Machine-learning estimates for possibly hypothetical materials

Task: estimate the ML-r²SCAN+rVV10 result for P4/mmm MnGa(001) on P-6m2 WN(10-10) (remark: this method failed a lab check).
Answer: work of separation W_sep 2.99 J/m2